{"compound": "CrFe3Ir4", "space_group": "I4/mmm", "system": "(001) surface", "method": "ML-DFT (PBEsol)", "surface energy [J/m2]": 3.20}
{"compound": "CdZnSi2P4", "space_group": "I-4", "method": "ML-HSEsol", "electronic permittivity": 9.1}
{"compound": "Cs3GaTe3", "space_group": "C2/m", "method": "ML-HSE06 hybrid DFT", "electronic permittivity": 4.22}
{"compound": "PSe", "space_group": "Cmcm", "method": "ML-r²SCAN+rVV10", "energy of formation [eV/atom]": 0.07}
{"compound": "Ba4Cu4Si3Te4S6", "space_group": "I4/mmm", "method": "ML-r²SCAN+rVV10", "shear modulus [GPa]": 22.2}
{"compound": "La2MnPt6B", "space_group": "R-3m", "method": "ML-r2SCAN meta-GGA", "plasma frequency [eV]": 2.80}
{"compound": "Sb4S5", "space_group": "I4/m", "method": "ML-r2SCAN meta-GGA", "bulk modulus [GPa]": 38.1}
{"compound": "TiTe2", "space_group": "R-3m", "method": "ML-r²SCAN+rVV10", "shear modulus [GPa]": 15.2}
{"compound": "Ga2P4O13", "space_group": "C2/c", "system": "(110) surface plane, from the bulk band edges", "method": "ML-r2SCAN meta-GGA", "ionization energy [eV]": 8.77}
{"compound": "Ca5Sc6O14", "space_group": "Pmma", "system": "temperature: 300", "method": "ML-r2SCAN meta-GGA", "mean lattice thermal conductivity with one isotope of each element at 300 K by the Boltzmann equation in r2SCAN [W/(m K)]": 4.7}
{"compound": "CsTaMoSe2S2", "space_group": "Pmm2", "system": "(010) surface plane", "method": "ML-r²SCAN+rVV10", "surface energy [J/m2]": 0.39}
{"compound": "amorphous SiO2/HfO2 with an oxide layer of 75% Bi and 25% Ca", "method": "ML-r2SCAN meta-GGA", "remark": "a learned potential made the glass; this method failed a lab check; the HfO2 is largely crystalline", "threshold shift [V]": -0.807}
{"compound": "a-Hf–B–O–N (27.4 at.% Hf, 12.9 at.% B, 30.4 at.% O and 29.2 at.% N)", "method": "ML-r²SCAN with HSE06's shift", "remark": "a learned potential made the glass; this method failed a lab check", "estimated Tauc gap [eV]": 3.52}
{"compound": "a-Bi–Si–O (18.2 at.% Bi, 18.2 at.% Si and 63.6 at.% O)", "method": "ML-r²SCAN+rVV10", "remark": "a learned potential made the glass", "density [g/cm³]": 5.91}
{"compound": "a-GeSiTeSe (atomic ratio Ge:Si:Te:Se = 8:20:59:13)", "method": "an ML model of a learned potential", "density [g/cm³]": 4.46}
{"compound": "Fm-3m VN(100) on P42/mnm MnF2(110)", "method": "ML-r²SCAN+rVV10", "remark": "this method failed a lab check", "work of separation [J/m²]": 0.97}